Surrogate-model predictions

ML-predicted r2SCAN+rVV10 run on I41/amd YSi2(001) on Pm-3m BaNbO3(100) finished: work of separation = 2.14 J/m²
ML-predicted r2SCAN+rVV10 run on Ir(111) on RbBr(110) (remark: this method failed a lab check: work of separation) finished: work of separation = 0.61 J/m²
ML-predicted r2SCAN+rVV10 run on Co2AlSi2(0001) on NiGe(101) finished: work of separation = 2.83 J/m²
ML-predicted r2SCAN+rVV10 run on SrPd2(111) on Sm(0001) finished: work of separation = 2.1 J/m²
ML-predicted r2SCAN+rVV10 run on CoSn(0001) on YN(100) (remark: this method failed a lab check: work of separation) finished: work of separation = 1.52 J/m²
ML-predicted r2SCAN+rVV10 run on RuAl(110)/KBr(001) (remark: this method failed a lab check: a work of adhesion's change between two substrates) finished: work of separation = 0.48 J/m²
ML-predicted r2SCAN+rVV10 run on KrF2(101) on Te(10-10) finished: work of separation = 1.32 J/m²
ML-predicted r2SCAN+rVV10 run on HfB2(11-20) on Pd7Se4(010) finished: work of separation = 4.03 J/m²